Surrogate-model predictions.

compound, symmetry, system, theory, remark, result
tetragonal CaMgPF, P4/nmm, "substitutional promethium impurity at the calcium site, in the growth regime where the defect forms most readily", ML-r2SCAN with HSE06 band edges, further charges may be stable, formation energy with the Fermi level at midgap 0.01 eV
enargite-type Cu3PS4, -, "substitutional fluorine impurity at the sulfur site, in the growth regime where the defect forms most readily", ML-r2SCAN with HSE06 band edges, further charges may be stable, formation energy with the Fermi level at midgap 1.46 eV
rhombohedral SrZr4(AsO4)6, R-3, "substitutional nitrogen impurity at the oxygen site, in the growth regime where the defect forms most readily", ML-r2SCAN with HSE06 band edges, further charges may be stable, formation energy with the Fermi level at midgap 3.73 eV
monoclinic SrZnP3O2N5, P21/c, "substitutional promethium impurity at the strontium site, in the growth regime where the defect forms most readily", ML-r2SCAN with HSE06 band edges, further charges may be stable, formation energy with the Fermi level at midgap 0.79 eV
orthorhombic Ga4SnS7, Pmn21, sulfur self-interstitial, "an ML model of the study of a defect (r2SCAN+rVV10, against HSE06's band edges)", further charges may be stable, "defect formation energy E_f (EF at midgap, most favorable chemical potentials) 1.55 eV"
rhombohedral LaAuO2, R-3m, hydrogen interstitial defect, "an ML model of the study of a defect (r2SCAN, against HSE06's band edges)", further charges may be stable, "defect formation energy E_f (EF at midgap, most favorable chemical potentials) 1.62 eV"
orthorhombic Os2Sn3, Pbcn, "substitutional chromium impurity at the tin site, in the growth regime where the defect forms most readily", ML-r2SCAN with HSE06 band edges, further charges may be stable, formation energy with the Fermi level at midgap 1.55 eV
tetragonal Zn2SnSiP4, I-4, "substitutional carbon impurity at the phosphorus site, in the growth regime where the defect forms most readily", ML-r2SCAN with HSE06 band edges, further charges may be stable, formation energy with the Fermi level at midgap 1.98 eV
tetragonal Cd3BeS4, I-42m, substitutional iron impurity at the cadmium site, "an ML model of the study of a defect (r2SCAN, against HSE06's band edges)", further charges may be stable, "defect formation energy E_f (EF at midgap, most favorable chemical potentials) 0.16 eV"
cubic MgCd3O4, P-43m, hydrogen interstitial defect, "an ML model of the study of a defect (r2SCAN, against HSE06's band edges)", further charges may be stable, "defect formation energy E_f (EF at midgap, most favorable chemical potentials) -0.47 eV"
hexagonal Zn3MoO6, P63/mcm, hydrogen interstitial defect, "an ML model of the study of a defect (r2SCAN, against HSE06's band edges)", further charges may be stable, "defect formation energy E_f (EF at midgap, most favorable chemical potentials) -0.47 eV"
orthorhombic Cu2CdSnSe2S2, Fmm2, "substitutional fluorine impurity at the selenium site, in the growth regime where the defect forms most readily", ML-r2SCAN with HSE06 band edges, further charges may be stable, formation energy with the Fermi level at midgap 1.03 eV